# A fitted model's guesses

We ran ML-r2SCAN+rVV10 on two-layer Bi2HS2 (remark: this method failed a lab check) and found that its work of separation is 0.343 J/m^2.
When two-layer Ni3Te2 is calculated with ML-r2SCAN+rVV10 (remark: this method failed a lab check), the work of separation is 0.526 J/m^2.
When two-layer TaTe4Br is calculated with ML-r2SCAN+rVV10 (remark: this method failed a lab check), the work of separation is 0.300 J/m^2.
We ran ML-r2SCAN+rVV10 on two-layer FeSe2Te4 (remark: this method failed a lab check) and found that its work of separation is 0.358 J/m^2.
We ran ML-r2SCAN+rVV10 on two-layer TiSiTe (remark: this method failed a lab check) and found that its work of separation is 0.459 J/m^2.
We ran ML-r2SCAN+rVV10 on two-layer SnBr4O12 (remark: this method failed a lab check) and found that its work of separation is 0.456 J/m^2.
We ran ML-r2SCAN+rVV10 on two-layer MnSe (remark: this method failed a lab check) and found that its work of separation is 0.350 J/m^2.
When two-layer TaSe2Br2 is calculated with ML-r2SCAN+rVV10 (remark: this method failed a lab check), the work of separation is 0.231 J/m^2.